Neural-network predictions for known or invented materials:

1. (1 1 0) LaMo2O6 surface [Pc, monoclinic]: ML-r²SCAN+U IP 4.58 eV